Rough figures, taken from calculations and perturbed at random

approximate HSE06 predicts that Mg on In's site next to Zr on In's site in bixbyite In2O3 [Ia-3] has a binding energy (positive if they attract) (Mg_In(-1) + Zr_In(+1) → Mg_In–Zr_In(0)) of 0.32 eV.
approximate HSE06 predicts that the nearest-neighbour pair of B on the Si sublattice and the B_Si substitutional defect in orthorhombic Si2N2O has a binding energy (positive if they attract) (B_Si(-1) + B_Si(-1) → B_Si–B_Si(-2)) of -0.95 eV.
approximate HSE06 predicts that substitutional Ge on the Si site and N at a site normally held by Si on neighbouring sites in diamond cubic Si has an equilibrium binding energy at mid-gap of 0.3 eV.
approximate HSE06 predicts that a complex of the Si_Zr substitutional defect and the Al_Zr substitutional defect at nearest-neighbour separation in m-ZrO2 has a complex binding energy for total charge -1 of 1.12 eV.
approximate HSE06 predicts that a complex of Zn at a site normally held by Al and the Zn-on-Al substitution at nearest-neighbour separation in corundum (Al2O3) has a binding energy at E_F = the conduction band's bottom of 0.16 eV.
approximate HSE06 predicts that Mg on the Hf sublattice and Al at a site normally held by Hf side by side in Hf0.5Zr0.5O2 in hafnia's polar orthorhombic form, with Hf and Zr in alternate (001) planes (remark: the host may rearrange around Al_Hf–Mg_Hf(0); the host may rearrange around Mg_Hf(0)) has a binding energy of the pair in charge state 0 of 1.69 eV.
approximate HSE06 predicts that Sn on the Hf site paired with Sr substituting for Hf in monoclinic HfO2 (remark: the host may rearrange around Sn_Hf–Sr_Hf(0); the host may rearrange around Sr_Hf(0)) has a binding energy of the complex formed via Sn_Hf(0) + Sr_Hf(0) → Sn_Hf–Sr_Hf(0) of 0.5 eV.
approximate HSE06 predicts that a nearest-neighbor pair of a vacant phosphorus site and a nitrogen atom occupying a phosphorus site in zinc-blende InP has an association energy for N_P(0) + v_P(+1) → N_P–v_P(+1) of 0.14 eV.
approximate HSE06 predicts that B in place of one C atom paired with a vacant C site in 4H-SiC has a binding energy (positive if they attract) (Fermi level at mid-gap) of 1.3 eV.
approximate HSE06 predicts that the 1NN complex of the B_Ga substitutional defect with Cu on the Ga sublattice in zinc-blende GaAs has a reaction energy gain for B_Ga(0) + Cu_Ga(-1) → B_Ga–Cu_Ga(-1) of 0.23 eV.
approximate HSE06 gives a nearest-neighbor pair of substitutional Li on the Ga sublattice and an Al atom occupying a Ga site in wurtzite GaN a complex binding energy, Al_Ga(0) + Li_Ga(+1) → Al_Ga–Li_Ga(+1) of 0.52 eV.
approximate HSE06 gives substitutional Ca on the Ga site and the Zr_Ga substitutional defect on neighbouring sites in β-Ga2O3 a reaction energy gain for Ca_Ga(-1) + Zr_Ga(+1) → Ca_Ga–Zr_Ga(0) of 0.67 eV.
approximate HSE06 gives a vacancy left by a missing Ga atom immediately neighbouring a single Cd atom replacing Ga in zinc-blende GaP (remark: Cd_Ga–v_Ga can rearrange into a lower defect; v_Ga can rearrange into a lower defect) a binding energy evaluated at the conduction band's bottom of -0.58 eV.
approximate HSE06 predicts that the In_Zn-N_O pair in wurtzite ZnO has a binding energy (positive if they attract) (In_Zn(+1) + N_O(0) → In_Zn–N_O(+1)) of 0.51 eV.